These calculated values have been blurred a little, so none is exact

| formula | space group | case | functional | remark | result |
|---|---|---|---|---|---|
| monoclinic ZrO2 | - | niobium atom occupying a zirconium site paired with a V_O vacancy | approximate HSE06 | - | neutral binding energy 1.04 eV |
| monoclinic HfO2 | - | complex of Al at a Hf site and Ta in place of one Hf atom | approximate HSE06 | the host may rearrange around Al_Hf–Ta_Hf(+2); the host may rearrange around Al_Hf(+1) | pair binding energy at total charge +2 -0.27 eV |
| 4H-SiC | - | pair made of silicon-site vanadium and silicon-site aluminum | approximate HSE06 hybrid DFT | - | acceptor ionization energy (0/−) 1.76 eV |
| wurtzite GaN | - | S on N's site next to a vacancy of Ga | approximate HSE06 | S_N–v_Ga can rearrange into a lower defect | transition level above valence band (+1/0) 1 eV |
| HfZrO4 | Pc | Ga on Hf's site next to La on Zr's site, an ordered alloy | approximate HSE06 | the host may rearrange around Ga_Hf–La_Zr(0) | binding energy with pair and constituents neutral 1.69 eV |
| rutile SnO2 | - | Nb atom occupying a Sn site beside substitutional Al on the Sn sublattice | approximate HSE06 | - | energy of the +1/0 transition above the valence band top -0.13 eV |
| diamond cubic Si | Fd-3m | nearest-neighbor pair of a Li_i interstitial and Zn on the Si site | approximate HSE06 | - | fixed-charge binding energy for Zn_Si(-2) + Li_i(+1) → Zn_Si–Li_i(-1) 1.49 eV |
| BeO | P63mc | interstitial Ni in the +2 charge state, wurtzite, unpaired electrons: 2 | approximate HSE06 | - | rate-limiting migration barrier (within the (0 0 1) plane) 1.62 eV |